Rough figures, taken from calculations and perturbed at random

When In substituting for Hf beside substitutional C on the O sublattice in monoclinic HfO2 in P21/c is calculated with approximate HSE06, the ε(0/-3) above the valence band maximum is 3.33 eV.

We ran approximate HSE06 on C at an interstitial site in the first coordination shell of an extra F atom between lattice sites in 4H-SiC (remark: the host may rearrange around C_i–F_i(+1); the host may rearrange around C_i–F_i(0)) and found that its energy of the +1/0 transition above the valence band top is 1.92 eV.